Properties predicted by machine learning for materials that may not exist.

According to ML-r²SCAN, tetragonal TlH7C5O2 [P4/n, #85] (remark: without LO-TO splitting) has a top zone-centre optical mode of 3211 cm-1.

At the ML-r²SCAN+rVV10 level, tetragonal Hg2LiCoTe4 [I-42m, #121] (remark: without LO-TO splitting) shows a top zone-centre optical mode of 292 cm-1.

According to ML-r²SCAN+rVV10, monoclinic Rb3GeSbSe7 [P21/c, #14] (remark: without LO-TO splitting) has a top zone-centre optical mode of 315 cm-1.

At the ML-r²SCAN level, Mn2ZnGeTeSe3 [Cm] (remark: without LO-TO splitting) shows a top zone-centre optical mode of 237 cm-1.

At the ML-r²SCAN level, rhombohedral CuTbO2 [R-3m, #166] (remark: without LO-TO splitting) shows a top zone-centre optical mode of 693 cm-1.

According to ML-r²SCAN, Lu3Ru3O11 [Pn-3] (remark: without LO-TO splitting) has a top zone-centre optical mode of 723 cm-1.

According to ML-r²SCAN+rVV10, monoclinic AuSn2GaNa2Cl10 [Cc, #9] (remark: without LO-TO splitting) has a top zone-centre optical mode of 366 cm-1.

According to ML-r²SCAN, tetragonal BaTeO6S [P-421m, #113] (remark: without LO-TO splitting) has a top zone-centre optical mode of 1153 cm-1.

At the ML-r²SCAN+rVV10 level, triclinic Ni12Mg4Li7CsO32 [P1, #1] (remark: without LO-TO splitting) shows a top zone-centre optical mode of 763 cm-1.

At the ML-B3LYP level, KCuThS3 [Cmcm] (remark: without LO-TO splitting) shows a top zone-centre optical mode of 330 cm-1.

At the ML-r²SCAN+U+rVV10 level, triclinic TiCrSc2Cl8 [P-1, #2] (remark: without LO-TO splitting) shows a top zone-centre optical mode of 343 cm-1.

At the ML-r²SCAN level, cubic WNiCa2O6 [Fm-3m, #225] (remark: without LO-TO splitting) shows a top zone-centre optical mode of 881 cm-1.

According to ML-HSE06, cubic TiHf3O8 [Ia-3, #206] (remark: without LO-TO splitting) has a top zone-centre optical mode of 781 cm-1.

According to ML-r²SCAN+U, monoclinic TiHfLi4O6 [C2, #5] (remark: without LO-TO splitting) has a top zone-centre optical mode of 694 cm-1.

According to ML-r²SCAN, monoclinic GaCa2SbO6 [P21/c, #14] (remark: without LO-TO splitting) has a top zone-centre optical mode of 753 cm-1.

According to ML-r²SCAN, trigonal ZnCa2H3I3 [P-3m1, #164] (remark: without LO-TO splitting) has a top zone-centre optical mode of 1479 cm-1.

According to ML-r²SCAN, CrV2O6 [P-1] (remark: without LO-TO splitting) has a top zone-centre optical mode of 916 cm-1.

According to ML-PBEsol+U, tetragonal vanadia [I-42d, #122] (remark: without LO-TO splitting) has a top zone-centre optical mode of 1049 cm-1.

At the ML-r²SCAN level, rhombohedral Ra3As2O8 [R-3m, #166] (remark: without LO-TO splitting) shows a top zone-centre optical mode of 839 cm-1.

At the ML-r²SCAN level, La2Ga3Ge5F25 [R3m] (remark: without LO-TO splitting) shows a top zone-centre optical mode of 625 cm-1.

At the ML-r²SCAN level, OsSi5O12 [P-4] (remark: without LO-TO splitting) shows a top zone-centre optical mode of 1196 cm-1.

According to ML-r²SCAN, monoclinic CaTa2O11As2 [C2/c, #15] (remark: without LO-TO splitting) has a top zone-centre optical mode of 1005 cm-1.

According to ML-r²SCAN, rhombohedral NaLi3N4O12 [R32, #155] (remark: without LO-TO splitting) has a top zone-centre optical mode of 1470 cm-1.

At the ML-r²SCAN level, monoclinic AlSr3N3 [P21/c, #14] (remark: without LO-TO splitting) shows a top zone-centre optical mode of 660 cm-1.

According to ML-r²SCAN+rVV10, orthorhombic Mn3Li2Te4 [Ibam, #72] (remark: without LO-TO splitting) has a top zone-centre optical mode of 308 cm-1.

At the ML-r²SCAN level, monoclinic Be2K2O3 [P21/c, #14] (remark: without LO-TO splitting) shows a top zone-centre optical mode of 1088 cm-1.

At the ML-r²SCAN+U level, tetragonal MgCa2F6 [P42/mnm, #136] (remark: without LO-TO splitting) shows a top zone-centre optical mode of 526 cm-1.

According to ML-r²SCAN, rhombohedral AlIn2O4 [R-3m, #166] (remark: without LO-TO splitting) has a top zone-centre optical mode of 726 cm-1.

At the ML-r²SCAN level, hexagonal Cs3W2O7Al [P63/mmc, #194] (remark: without LO-TO splitting) shows a top zone-centre optical mode of 932 cm-1.

According to ML-r²SCAN, cubic Te2ZrSn [Fm-3m, #225] (remark: without LO-TO splitting) has a top zone-centre optical mode of 149 cm-1.

According to ML-r²SCAN, hexagonal Pt6Ni2InAl5Sr5 [P-62m, #189] (remark: without LO-TO splitting) has a top zone-centre optical mode of 317 cm-1.

At the ML-r²SCAN level, triclinic Cr6Na6Se7O14 [P-1, #2] (remark: without LO-TO splitting) shows a top zone-centre optical mode of 831 cm-1.